Output of a DFT surrogate (not first-principles results):

Calculations on NbRh3Pd2 (R3m) with ML-LDA yield a ΔEf of -0.31 eV per atom.